Estimates, from a fitted model

# ML-estimated atomic volume Ω [Å³]; ML-estimated thermal conductivity k [W/mK]; ML-estimated melting point [K]; ML-estimated Debye temperature [kelvins]; ML-estimated hardness H [HV]
K2NiH2C4N4O: 15.2 1.8 666 270 210
As2S3O13: 13.1 3.6 574 350 355
Sr2ErP5H2O16: 12.5 1.5 1242 410 417
SeCdVO: 16.2 2.6 1515 250 388
HgC7I3 (Pnma): 24 2.9 735 140 221
neodymium manganese silver arsenide Nd2Mn3Ag9As7: 19.3 0.9 1222 210 220
CsH4AuBr4O2: 22 0.62 455 120 77
VIrO4: 10.6 12 1645 480 1357
intermetallic BaIn6Pd7: 19.5 26 1347 230 472
C8H8Cu2F6N4Ta: 11.4 1.9 558 250 260
CsH10RuC4Se2Cl6 (P21/c): 16.7 1.1 424 170 118
cerium rhodium molybdenum boride Ce3Rh29Mo4B10: 13.0 8 1734 340 774
thallium europium chloride Tl10Eu3Cl16: 31 0.51 761 140 57
CaGeSb2: 29 2.5 955 200 282
MnPdO4: 10.2 15 1375 490 1100
intermetallic Mn3Li2: 15.0 9 1010 360 214